non-crystalline Ge–As–Te–Se (38 at.% Ge, 21 at.% As, 23 at.% Te and 18 at.% Se) by ML-r²SCAN+D3 (remark: a learned potential made the glass) -> ΔE_f 0.0 eV atom⁻¹
OsAs₂(010)/rhombohedral LaAlO₃(101̄4) heterojunction by ML-r²SCAN+rVV10 with HSE06 band edges -> hole barrier from OsAs₂ into LaAlO₃ 2.4 eV
LaCuSi (space group P2₁/c), V_La (q = 0) center, La-rich conditions by ML-DFT (r2SCAN) -> E_f 3.9 eV
C₁₆H₁₀O₅ (space group Pc), (100) face by ML-r²SCAN+rVV10 -> surface energy σ 0.1 J m⁻²